Within ML-r2SCAN+rVV10, C12H10ZnSe2 (space group P21/c) is found to have an electron density of states mass of 4.3 m_e.
Within ML-r2SCAN meta-GGA, Cu2MoRh (space group P4/mmm, no. 123) is found to have an interband ε2 (2 eV) of 30.8.
Ge2In2La (space group I4/mmm, no. 139) was studied in ML-r2SCAN meta-GGA, where its elastic constant (C12) equals 53 GPa.
Within ML-r2SCAN meta-GGA, AgPt2Sc3 (space group P4/mmm, no. 123) is found to have a unscreened plasma energy of free electrons of 5.72 eV.
Ba8Mn3Ru4Tc9 (space group Cm, no. 8) was studied in ML-r2SCAN meta-GGA, where its interband ε2 (1.25 eV) equals 24.9.
the interface of In0.625Al0.1875Ga0.1875As with InP, coherently strained to (110)-oriented InAs was studied in ML-HSE06 + spin-orbit coupling, where its estimated second layer's gap equals 0.87 eV.
Within ML-HSE06 hybrid DFT, RbBr (rubidium bromide) (space group Pm-3m, no. 221) is found to have an estimated least direct gap with spin-orbit coupling of 5.39 eV.
Within ML-r2SCAN meta-GGA, BaMgPF (space group P4/nmm) is found to have a Young's modulus of 77 GPa.
Al2Cu4Zr (space group I4/mmm, no. 139) was studied in ML-r2SCAN meta-GGA, where its interband ε2 (3 eV) equals 14.9.
Ni4S4Ti (space group I-42m, no. 121) was studied in ML-r2SCAN shifted to the HSE06 gap, where its onset of direct absorption at 1 per μm equals 1.29 eV.
Within ML-r2SCAN meta-GGA, YIrAl (space group Pnma) is found to have a vibrational free energy (100 K) of 26.6 meV/atom.
Within ML-r2SCAN+rVV10 and r2SCAN, Ca3InNa3Sb4 (space group P42/mnm, no. 136) is found to have a hole Frohlich coupling of 0.89.